Estimated by a model fitted to DFT

formula & theory & remark & interface separation energy [J/m²] \\
\hline
Pnma Ni2Si(001) on P4/nmm CaHBr(001) & ML-estimated r2SCAN+rVV10 & this method failed a lab check: work of separation & 0.41 \\